Machine-learning estimates, not calculations

cubic TmTl (100) on monoclinic gadolinium niobate (110) by ML-r²SCAN+rVV10 (remark: this method failed a lab check: work of separation) => ideal work of separation 2.05 J m-2
tetragonal Hf3Te2 (001) on cubic silver bromide (100) by ML-r²SCAN+rVV10 (remark: this method failed a lab check: work of separation) => ideal work of separation 0.38 J m-2
cubic Mg3NF3 (100) on rhombohedral KHoS2 (10-14) by ML-r²SCAN+rVV10 => ideal work of separation 1.07 J m-2
cubic molybdenum (111) on hexagonal nickel antimonide (0001) by ML-r²SCAN+rVV10 => ideal work of separation 3.81 J m-2
hexagonal potassium phosphide (10-10) on hexagonal InGaO3 (0001) by ML-r²SCAN+rVV10 => ideal work of separation 1.55 J m-2
orthorhombic chrome carbide (001) on orthorhombic calcium stannate (010) by ML-r²SCAN+rVV10 (remark: this method failed a lab check: work of separation) => ideal work of separation 3 J m-2
hexagonal molybdenum diselenide (0001) on cubic potassium bromide (100) by ML-r²SCAN+rVV10 => ideal work of separation 0.25 J m-2
trigonal silicon ditelluride (0001) on tantalum nitride (10-10) (P-62m) by ML-r²SCAN+rVV10 => ideal work of separation 2.31 J m-2
cubic strontium manganite (100) on hexagonal gallium nitride (11-20) by ML-r²SCAN+rVV10 => ideal work of separation 2.98 J m-2
Pm-3m VRh3(110) on Fd-3m SrPd2(100) by ML-r²SCAN+rVV10 => ideal work of separation 3.51 J m-2
hexagonal SrPd5 (10-10) on orthorhombic zirconium monosilicide (001) by ML-r²SCAN+rVV10 => ideal work of separation 4.07 J m-2
cubic lithium bromide (110) on cubic TbNiSb (110) by ML-r²SCAN+rVV10 => ideal work of separation 0.65 J m-2
cubic YZn (110) on orthorhombic Ca3Ti2O7 (110) by ML-r²SCAN+rVV10 (remark: this method failed a lab check: work of separation) => ideal work of separation 1.47 J m-2
orthorhombic nickel monoboride (111) on tetragonal niobium arsenide (101) by ML-r²SCAN+rVV10 => ideal work of separation 2.78 J m-2
Pm-3m YbIn(100) on Pnma NdBO3(100) by ML-r²SCAN+rVV10 (remark: this method failed a lab check: work of separation) => ideal work of separation 1.56 J m-2
cubic iridium (110) on orthorhombic Pd2B (110) by ML-r²SCAN+rVV10 => ideal work of separation 3.85 J m-2